A fitted model's guesses for real and hypothetical materials (not calculations):

| Crystal | Space group | Case | Functional | Remark | Result |
|---|---|---|---|---|---|
| trigonal La6Co4CuNiSb8 | P-3m1, no. 164 | - | ML-DFT-r2SCAN | - | magnetic moment 0.001 μB/atom |
| monoclinic SrSn(PO4)2 | C2/c, no. 15 | H interstitial, in the growth limit that most favours this defect | ML-r²SCAN with HSE06 band edges | further charges may be stable | E_f(q = +1, E_F = E_VBM) -2.22 eV |
| rhombohedral MgAl6Nb6O18 (magnesium aluminum niobium oxide) | R-3, no. 148 | - | ML-DFT-r2SCAN | - | hydrostatic bulk modulus 202 GPa |
| monoclinic Ca2Mg(BO3)2 | C2/m, no. 12 | - | ML-DFT-r2SCAN | - | effective longitudinal optical phonon frequency 60.9 meV |